RhPt$_3$Sn$_9$In$_7$La$_3$ (space group Pmn2$_1$) / ML-r2SCAN meta-GGA / unscreened plasma frequency 2.98 eV
Ta2WTc (space group Fm-3m) / ML-r2SCAN meta-GGA / unscreened plasma frequency 6.71 eV